| Compound | Space group | System | Method | E_form [eV] |
|---|---|---|---|---|
| Nb4ScN5 | C2/m | neutral N vacancy, nitrogen chemical potential at its upper limit | ML-DFT-r2SCAN | 2.2 |
| TiHoLiO4 | P4122 | neutral O vacancy, oxygen chemical potential at its upper limit | ML-DFT-r2SCAN | 6.3 |
| In4Sb3Po | I-42m | neutral In vacancy, indium chemical potential at its upper limit | ML-r2SCAN+rVV10 | 0.0 |
| Sc3Sr3SbSi2O14 | P321 | neutral O vacancy, oxygen chemical potential at its upper limit | ML-DFT-r2SCAN | 4.2 |
| CrBe3O6 | P-421m | neutral O vacancy, oxygen chemical potential at its upper limit | ML-DFT-r2SCAN | 3.1 |
| Heusler InAu2Pr | - | neutral Au vacancy, gold chemical potential at its upper limit | ML-DFT-r2SCAN | 0.7 |
| SrZnO2 | P4/mmm | neutral Zn vacancy, Zn-rich | ML-DFT-r2SCAN | 3.1 |
| CaTaN2 | R-3m | neutral N vacancy, N-rich | ML-DFT-r2SCAN | 3.5 |
| LaYP2O8 | P-3m1 | neutral Y vacancy, yttrium chemical potential at its upper limit | ML-DFT-r2SCAN | 15.7 |
| Si25O23 | P3m1 | neutral Si vacancy, Si-rich | ML-DFT-r2SCAN | 1.4 |
| Hf3MgBa4O11 | Pmmm | neutral O vacancy, oxygen chemical potential at its upper limit | ML-DFT-r2SCAN | 6.8 |
| Pt5PdHf2 | Pbam | neutral Pd vacancy, palladium chemical potential at its upper limit | ML-DFT-r2SCAN | 2.0 |
| V2CuO4 | Fd-3m | neutral Cu vacancy, copper chemical potential at its upper limit | ML-DFT-r2SCAN | 0.1 |
| yttrium metaborate | C2 | neutral O vacancy, oxygen chemical potential at its upper limit | ML-DFT-r2SCAN | 5.9 |
| Ca2CuTeO6 | I4/m | neutral Ca vacancy, Ca-rich | ML-DFT-r2SCAN | 8.8 |
| Ni6GaAl2 | P-3m1 | neutral Ni vacancy, Ni-rich | ML-DFT-r2SCAN | 0.8 |
| PtMnCo2 | Fm-3m | neutral Co vacancy, cobalt chemical potential at its upper limit | ML-DFT-r2SCAN | 1.2 |
| ZnAg2GeTeS3 | P1 | neutral Ag vacancy, silver chemical potential at its upper limit | ML-r2SCAN+rVV10 | 0.6 |
| In2CdSe2S2 | F-43m | neutral S vacancy, sulfur chemical potential at its upper limit | ML-DFT-r2SCAN | 2.7 |
| Sm2Nd4O9 | C2/m | neutral O vacancy, oxygen chemical potential at its upper limit | ML-DFT-r2SCAN | 6.4 |
| TlAg7CuMg16Ga7S32 | P-42m | neutral Tl vacancy, Tl-rich | ML-DFT-r2SCAN | 2.0 |
| Fe2SrO4 | Pnma | neutral O vacancy, oxygen chemical potential at its upper limit | ML-DFT-r2SCAN | 4.1 |
| Sr2Co7O18 | P-1 | neutral O vacancy, O-rich | ML-DFT-r2SCAN | 0.3 |
| aluminium orthovanadate | P-1 | neutral O vacancy, oxygen chemical potential at its upper limit | ML-r2SCAN+U | 4.5 |